ML estimates (not first-principles results)

Mg2CdZnS4 (I-42m), In on Cd's site, in the growth that favours it most
functional: ML-r²SCAN with HSE06 band edges
remark: further charges may be stable
formation energy (EF = Eg/2): -0.27 eV

amorphous BO₀.₈Mg₀.₈ on gallium nitride
functional: ML-r²SCAN with hybrid band edges
remark: a learned potential made the glass; this method failed a lab check
CBO (B₁O₀.₈Mg₀.₈ relative to GaN): 2.09 eV

Ba3PtGe3 (C2/m), neutral Pt vacancy, Pt-rich
functional: ML-r2SCAN
formation energy: 2.11 eV

sodium tantalate (001) covered by bismuth (0001)
functional: ML-r²SCAN+rVV10 with HSE06 band edges
n-type SBH: 0.42 eV

Ba₂FeCrAsO₃ (P4/nmm)
functional: ML-HSE06
ε∞: 7.44

Hf-Zr-Al-O-N glass (cation ratio Hf:Zr:Al = 56:23:21, N/(N+O) = 0.5)
functional: ML-r²SCAN+rVV10
remark: a learned potential made the glass
tensile modulus: 162 GPa

Cu₂C₃Se₂(110) surface (P2₁/m)
functional: ML-r2SCAN
workfunction: 5.03 eV

amorphous Bi27Ta26Si26Hf21 oxide
functional: ML-r²SCAN+rVV10
remark: a learned potential made the glass
energy of formation ΔEf: -2.78 eV/atom

Fm-3m Ca(110) on F-43m AlAs(110)
functional: ML-r²SCAN+rVV10
remark: this method failed a lab check
interfacial work of separation: 1.68 J/m²

zinc fluoride (100) covered by calcium (111)
functional: ML-r²SCAN+rVV10 with HSE06 band edges
n-type SBH: 0.52 eV

Ti₃C₂Cl₂/monolayer bismuth selenide junction
functional: ML-r²SCAN+rVV10 with HSE06 band edges
remark: this method failed a lab check
n-type SBH: -0.62 eV

junction between lead metastannate and silver niobate on Sr₀.₅Pb₀.₅HfO₃(001)
functional: an ML model of a dielectric-dependent hybrid with spin–orbit coupling
remark: this method failed a lab check
valence band offset Ev(PbSnO₃) − Ev(AgNbO₃): -0.24 eV